Estimates for ideal, clean interfaces

crystal; method; remark; separation work [J/m2]
hafnium dihydride (101)/titanium(10-10) interface; ML-predicted r2SCAN+rVV10; -; 3.4
P63/mmc Zn(10-10) on Pnma ZrPtGe(101); ML-predicted r2SCAN+rVV10; -; 2.34
zinc(10-10)/yttrium diboride (10-11) interface; ML-predicted r2SCAN+rVV10; -; 2.22
AuSn(10-11)/scandium nitride (100) interface; ML-predicted r2SCAN+rVV10; this method failed a lab check: work of separation; 1.15